Estimated by a model fitted to DFT

estimated HSE06 run on HfO2 (Pca21), F substituting for O paired with a Mn atom occupying a Hf site finished: fixed-charge binding energy for F_O(+1) + Mn_Hf(-3) → F_O–Mn_Hf(-2) = 1.01 eV
ML-HSE06 run on monoclinic ZrO2, La on the Zr site paired with interstitial Mn (remark: shallow levels aren't counted) finished: +4/+3 thermodynamic level (from VBM) = 0.14 eV
estimated r2SCAN run on SiC, O interstitial carrying total charge +2, 4H finished: migration barrier = 2.65 eV
ML-HSE06 run on wurtzite GaN, Ti substituting for Ga next to substitutional Cu on the Ga site finished: complex binding energy for total charge +1 = 0.21 eV
estimated HSE06 run on α-Al2O3, complex of Mg at an Al site and an extra, interstitial Fe atom finished: energy released by the reaction Mg_Al(-1) + Fe_i(+1) → Mg_Al–Fe_i(0) = 0.66 eV